Estimated by a model fitted to DFT

When orthorhombic Nb₅B₆(010)/SiC(110) [F4̄3m] is calculated with surrogate r2SCAN+rVV10 (remark: this method failed a lab check: work of separation), the work of separation is 4.58 J/m².